At the ML-r2SCAN level, Ga6Se7 (space group P21/m) shows a shear modulus of 15.8 GPa.